A fitted model's guesses for known or invented materials:

ML-r2SCAN+rVV10 run on SnTi3(100) surface (Pm-3m) finished: surface energy σ = 1.9 J m⁻²